# Predictions of a model fitted to DFT (not calculations)

Sr3Sn2O7 (Ccce); ML-DFT (r2SCAN) (remark: without LO-TO splitting); highest-frequency Γ mode without LO–TO splitting 768 cm-1
orthorhombic Sc3AlSe6 (No. 36); ML-DFT (r2SCAN); electron effective mass m* 1.2 m_e
amorphous Hf0.67Ge0.24La0.09O1.955; ML-r²SCAN with HSE06's shift (remark: a learned potential made the glass; this method failed a lab check); estimated optical gap E_opt from Tauc extrapolation 5.4 eV
GaSb–InP1−xSbx (x = 0.6875) heterointerface on a (001) InP substrate; ML-HSE06 + SOC (remark: this method failed a lab check); valence band discontinuity ΔEv (positive if higher in GaSb) 0.0 eV
(001)-oriented triclinic Pb3Si2B6O16 surface (No. 2); ML-DFT (r2SCAN); surface energy per unit area 0.4 J m-2
(11-23)-oriented hexagonal titanium disilicide surface (No. 180); ML-DFT (r2SCAN); surface energy per unit area 1.9 J m-2
(221)-oriented orthorhombic Ti3MoC4 surface (No. 65); ML-DFT (r2SCAN); r²SCAN ΔE_ads(F) -0.8 eV
Cu3SbSe3 (Pnma), N on Se's site; ML-hybrid DFT (HSE06) (remark: further charges may be stable); transition level ε(0/−1) measured from the VBM 0.0 eV
amorphous SiO2/LuSr interface; ML-DFT (r2SCAN) (remark: a learned potential made the glass; this method failed a lab check); eWF 2.9 eV
rhombohedral La6Zr6Si2As3Pt37 (No. 166); ML-DFT (r2SCAN); shear modulus μ 67 GPa
monoclinic K2Sr2Zn2O9 (No. 5); ML-DFT (r2SCAN); heat of formation -1.5 eV atom⁻¹
Mn in Rh at 450 K; ML-DFT (r2SCAN); ΔG_seg (bulk → GB) -0.1 eV
amorphous Hf53Ta24Y23 oxide; ML-r²SCAN+rVV10 (remark: a learned potential made the glass); Young's modulus 129 GPa
(0001)-oriented trigonal CsIn(SO4)2 surface (No. 147), from the bulk band edges; ML-hybrid DFT (HSE06); ionization energy 6.8 eV
amorphous In0.13As0.5Se0.37; an ML model of a learned potential; dens. 4.7 g/cm^3
tetragonal NpRh2Si2 (No. 129); ML-DFT (r2SCAN); estimated E_gap 0.0 eV